Q: What does ML-HSE06 give for SnTeO4 (I4/m, No. 87)?
A: The estimated band gap is 3.1 eV.

Task: estimate the ML-HSE06 with spin–orbit coupling result for a Ge/In0.1875Al0.8125As0.75P0.25 heterostructure (substrate: ZnS0.75Te0.25(110)) (remark: this method failed a lab check).
Answer: hole barrier from the first layer into the second 1.2 eV

Q: What does ML-r2SCAN+rVV10 give for the Co(0001)/SnO monolayer junction?
A: The unrelaxed work of separation is 1.6 J/m².

Q: What does ML-r2SCAN give for amorphous Hf-Al-Ti-O (cation ratio Hf:Al:Ti = 57:23:20) (remark: a learned potential made the glass)?
A: The static dielectric constant is 18.

Task: estimate the ML-r2SCAN result for a neutral missing silicon atom (V_{Si}) in Ni2RhSi6 (Cmmm, No. 65) (Si-rich conditions).
Answer: formation energy 0.6 eV

Q: What does ML-r2SCAN, quasi-harmonic to first order give for Th2RuCu3Si4 (P-4m2)?
A: The mean linear thermal expansion at 300 K by r2SCAN is 10 10⁻⁶/K.

Q: What does ML-r2SCAN give for crystalline Ti3TaC4 on amorphous HfO2 (remark: a learned potential made the glass)?
A: The unrelaxed work of separation is 1.6 J/m².

Q: What does ML-r2SCAN+rVV10 with HSE06 band edges give for the BaZnOS(010) (Cmcm)/Al2Ge2O7(110) (C2/c) interface?
A: The valence offset (film less substrate) is 1.9 eV.

Q: What does ML-r2SCAN+rVV10 with HSE06 band edges give for the MgGeN2(010) (Pna21)/Au2O3(010) (Fdd2) interface?
A: The valence offset (film less substrate) is -0.2 eV.

Q: What does ML-r2SCAN, without spin-orbit coupling, over all directions give for SrGaS3 (P-1)?
A: The electron effective mass is 0.9 m_e.

Q: What does ML-r2SCAN give for MoCoAs(100) (Pnma, No. 62)?
A: The work function is 4.3 eV.

Task: estimate the ML-r2SCAN+D3 result for amorphous Ge21Te68S11 (remark: a learned potential made the glass).
Answer: formation energy 0.0 eV/atom

Q: What does ML-r2SCAN give for the (115) surface of Ca3ScSi8 (P-4m2)?
A: The work function is 3.9 eV.

Q: What does an ML model of the study of adsorption in HSE06 (starting from r2SCAN+rVV10's structures) give for the (101) surface of K3BAs2 (P42/mnm)?
A: The adsorption energy of O by HSE06 is 0.5 eV.

Q: What does ML-r2SCAN give for CrLaN (Cmmm, No. 65)?
A: The formation energy is -0.9 eV/atom.

Q: What does ML-r2SCAN with HSE06 band edges give for a ScGa/Ge(110) Schottky junction (remark: this method failed a lab check)?
A: The electron barrier is 0.4 eV.